# A fitted model's guesses

Task: estimate the ML-r²SCAN result for Ga2CoHf in P4/mmm.
Answer: root-mean-square Fermi velocity 4.3 ×10⁵ m/s

Task: estimate the ML-r²SCAN result for Co3Sc10Zr2Mg3 in P4mm.
Answer: single-crystal elastic constant C66 28 GPa

Task: estimate the ML-r²SCAN result for Ga2Sr3P2 in Immm.
Answer: visible light transmittance of a 10 nm film 42 %

Task: estimate the ML-r²SCAN+rVV10 with HSE06 band edges result for hexagonal NbN(10-10) deposited on hexagonal CuAlO2(10-10) (remark: this method failed a lab check).
Answer: Schottky barrier Φ_p 1.2 eV

Q: What does ML-r²SCAN + SOC give for SnCa2SiAs4 in I-4?
A: The spin-splitting coefficient α for conduction electrons is 0.097 eV Å.

Task: estimate the ML-r²SCAN result for Li5TaLa4 in P6_3/m.
Answer: reflectivity at 633 nm 67 %

Q: What does ML-r²SCAN shifted to the HSE06 gap give for Ba2Tm2LuZn6GaO14 in C2 (remark: 4f levels left out)?
A: The predicted absorption edge offset above E_g is 0.14 eV.

Task: estimate the ML-r²SCAN result for a neutral potassium vacancy defect (VK) in Pd3Ca2KF13 in C2/c (under potassium-rich conditions).
Answer: formation energy before geometry optimization 6 eV

Task: estimate the ML-HSE06 result for ordered CdTe0.125Se0.875 in F-43m.
Answer: volume per atom 30 Å³/atom

Q: What does ML-r²SCAN give for Os7Nb3C2 in P-6m2?
A: The energetic preference for ferromagnetism over the lowest-lying alternative ordering is -1 meV per magnetic atom.

Q: What does ML-r²SCAN+rVV10 give for Cs6OS2 in Fm-3m?
A: The density of states effective mass of holes is 9 m₀.

Q: What does ML-r²SCAN give for the (001) surface of Ti2AgAl in I4/mmm?
A: The directionally averaged tensile surface stress is 1.4 N/m.

Task: estimate the ML-r²SCAN result for CoRh4Zn5 in P4/mmm.
Answer: ρ_calc 10 g/cm^3

Q: What does ML-r²SCAN give for Ir2Pd5Cu in P-31c?
A: The maximum on-site magnetic moment is 0.36 Bohr magnetons.

Task: estimate the ML-r²SCAN result for HgSiO3 in C2/m.
Answer: ρ_calc 7.0 g/cm^3

Task: estimate the ML-r²SCAN + SOC result for BaSO4 in Cmcm.
Answer: r²SCAN energy gap with spin-orbit interaction 6.6 eV

Task: estimate the ML-HSE06 result for Ge16H15NSe3 in P-1.
Answer: predicted fundamental gap including spin–orbit effects 1.8 eV

Task: estimate the ML-r²SCAN result for Mn2Y2Ge in C2/c.
Answer: unscreened free-electron (Drude) plasma energy 1.6 eV

Task: estimate the ML-r²SCAN+rVV10 result for Na2LaBiSe4 in P2/m.
Answer: volume per atom 27 Å³/atom

Q: What does ML-r²SCAN+rVV10 shifted to the HSE06 gap give for Ra7Sr28SiAu4Se39 in I4mm?
A: The zero-frequency electronic refractive index is 2.3.

Q: What does ML-r²SCAN give for Ag5Sr3 in Cmcm?
A: The ρλ is 26 ×10⁻¹⁶ Ω m².

Task: estimate the ML-r²SCAN result for Ac32O31S in Pm-3m.
Answer: DOS(E_F) 0.40 per eV per atom

Task: estimate the ML-r²SCAN shifted to the HSE06 gap + SOC result for PbCa3Br4F4 in P4mm.
Answer: reciprocal dispersive power 23

Task: estimate the ML-r²SCAN result for ordered CuTe0.25S0.75 in Pmn2_1.
Answer: ΔE_f with SOC -0.2 eV/atom